Estimates, from a fitted model

Columns: ML-estimated volume modulus [gigapascals]; ML-estimated volume per atom [Å³ per atom]
Re0.5Ir0.5 | 373 14.21
PrGaH₆ | 43.9 10.11
EuBPt₃ | 160 15.81
MgIn₂C₄ | 79 14.92
Y0.6La3.4Ni3O9.78 | 156 11.83
Ga₀.₉₅Al₀.₀₅ | 61 18.95
Ti₂C | 158 13.17
cubic Rb₂SF₆ (space group #225) | 15.7 17.48
Zn(BrO₃)₂ | 20.8 14.84
LaMn₀.₆₇Fe₀.₃₃O₃ | 141 12.13
YbCd2Bi2 | 43.5 29.5
Zn₂Sn | 57 20.9
V₀.₇₆Br₀.₂₄ | 115 15.40
Pt2Mo3N | 376 13.36
B₀.₆₇C₀.₁₇N₀.₈₃ | 119 9.48
AlInReAs₂H₅O₉ | 53 11.49
Zr₂TeN₂ | 134 16.69
Mg₃Cu₅O₈ | 107 9.82
Tb₀.₀₈Sc₅.₉₂AlSiC₄ | 124 15.02
RbCuF₃ | 48.5 14.40
Ce0.95Y0.05N | 144 16.09
As₃Pt₄ | 169 16.87
Sm₁.₉₇Bi₀.₀₃Ir₂O₇ | 199 12.31
Er₃Bi₂ | 66 28.1
monoclinic RhSn₃ (space group #12) | 101 21.6
Ag₅ScLuAu₂ | 108 18.11
Ga₂Ni | 117 14.82
PH₅Se₂I₀.₉₅Re₀.₀₅O₇ | 21.4 13.41
CuNi2Se3 | 88 16.94
TlSb₂ | 32.7 29.8
LaFeAsO₀.₇₃F₀.₂₇ | 88 17.91
ScGaO₃ | 197 10.99